Output of a DFT surrogate for materials that may not exist.

YPO4 [I4_1/amd], Cu replacing Y (Cu_{Y}) / ML-HSE06 (remark: further charges may be stable) / charge-state transition level (+/0) referenced to the VBM: 0.0 eV
non-crystalline Si19.7La18B4.2O29.1N29.1 / ML-r²SCAN with HSE06's shift (remark: a learned potential made the glass; this method failed a lab check) / estimated Tauc bandgap Eg: 4.0 eV
Si0.28125Ge0.71875/Si0.625Ge0.375 on Si0.875Ge0.125(110) / ML-HSE06+SOC (remark: this method failed a lab check) / band offset VBM(Si0.28125Ge0.71875) − VBM(Si0.625Ge0.375): 0.4 eV
amorphous SiO2/HfO2 interface modified by a layer of cesium oxide / ML-r2SCAN (remark: a learned potential made the glass; this method failed a lab check; the HfO2 is largely crystalline) / ΔVt: -2.19 V
CrRuB4 [P6/mmm] / ML-HSE06 / estimated energy gap: 0.0 eV
Mg3AlN [Pm-3m], (210) surface / ML-r2SCAN / surface formation energy: 1.0 J m-2
non-crystalline B-N-C (43 at.% N and 3 at.% C, balance B, 3.114 g/cm3) / ML-r²SCAN+rVV10 (remark: a learned potential made the glass) / E: 556 GPa
zinc blende-structured SiC(110)–CuPd(110) interface / ML-r²SCAN+rVV10 with HSE06 band edges / barrier height ΦBn: 0.8 eV
La2Sc6GeSe3 [C2/m] / ML-r2SCAN / free-carrier plasma frequency: 2.0 eV
InAlAs (62.5% In)/InAlAs (37.5% In) heterojunction, coherently strained to (001)-oriented InP / ML-HSE06+SOC (remark: this method failed a lab check) / band offset CBM(In0.375Al0.625As) − CBM(In0.625Al0.375As): 0.3 eV
YInTe3 [Cmcm], F replacing Te (F_{Te}) / ML-HSE06 (remark: further charges may be stable) / charge-state transition level (0/−) referenced to the VBM: 0.4 eV
hcp Os(10-10)/hexagonal LaCu2(0001) stack / ML-r²SCAN+rVV10 (remark: this method failed a lab check) / interface separation energy: 4.1 J m-2
Al5LiSb5I [R3m] / ML-r²SCAN+rVV10 / shear modulus: 23 GPa
InAlP (93.75% In)/MgSTe (43.75% Te) heterojunction, coherently strained to (110)-oriented InP / ML-HSE06+SOC (remark: this method failed a lab check) / band offset CBM(MgS0.5625Te0.4375) − CBM(In0.9375Al0.0625P): 0.9 eV
Ti4Ra4O11(001) surface [C2/m] / ML-r2SCAN / surface formation energy: 0.6 J m-2
KTaO3/PbTi0.5Ge0.5O3 on NdScO3(001) / an ML model of a dielectric-dependent hybrid+SOC (remark: this method failed a lab check) / band offset CBM(PbTi0.5Ge0.5O3) − CBM(KTaO3): 0.3 eV
IrGe4 [P3_121] / ML-r2SCAN / shear modulus: 68 GPa
Ga6Te5Se [I-4] / ML-G0W0 with spin-orbit coupling / estimated energy gap: 1.5 eV
SrAu2(SO4)4 [P-1] / ML-HSE06 / high-frequency dielectric constant: 2.8
Tc3NaAs2(20-3) surface [C2/m] / ML-r2SCAN / surface formation energy: 0.8 J m-2
HgCs4Cl6 [P4/mnc] / ML-r²SCAN and r²SCAN+rVV10 / static k value: 7
Al2Ga2InSb5 [C2/m] / ML-r²SCAN+rVV10 / B0: 52 GPa
Zn3LaN3 [P6_3/mmc] / ML-r2SCAN / hole eff. mass: 0.9 m0
NiMo2Ge2 [Immm] / ML-r2SCAN / bulk resistivity at room temperature: 51 μΩ-cm
amorphous Al13Se87 / ML-r²SCAN+rVV10 (remark: a learned potential made the glass) / E: 15 GPa
RuMnSr4O8 [Cmmm] / ML-r²SCAN+U / CBM effective mass: 2.0 m0
AlFe3Sc4 [R-3m] / ML-r2SCAN / free-carrier plasma frequency: 3.4 eV
a-SiO2/(Ca,W)Ox/a-HfO2 (Ca:W = 75:25 in the interlayer) / ML-r2SCAN (remark: a learned potential made the glass; this method failed a lab check; the HfO2 is largely crystalline) / ΔVt: -0.67 V
non-crystalline Sn-Ge-Ga-O (cation ratio Sn:Ge:Ga = 91:7:2) / ML-r²SCAN+rVV10 (remark: a learned potential made the glass) / volumetric mass density: 6.4 g/cm³
Sr5GeBi2 [Pnma] / ML-r²SCAN+rVV10 / shear modulus: 20 GPa
GaAgS2 [I-42d] / ML-r2SCAN / mean linear CTE at room temperature: 7 ×10⁻⁶ K⁻¹
C6H16N2O10Mo2V2 [P-1] / ML-r²SCAN+rVV10 / CBM effective mass: 12 m0